Estimates from a network trained on simulations for known or invented materials (not calculations)

crystal	space group	theory	onset of direct absorption at 1 per μm [eV]
Ba7H7NO2	P21, monoclinic	ML-r²SCAN+rVV10 shifted to the HSE06 gap	2.92